Estimates for ideal, clean interfaces

{"formula": "orthorhombic CaTiO₃(010) covered by tetragonal Cu₂ZnGeS₄(001)", "xc": "ML-r2SCAN+rVV10", "work per unit area to separate the interface into two free surfaces [J/m^2]": 0.96}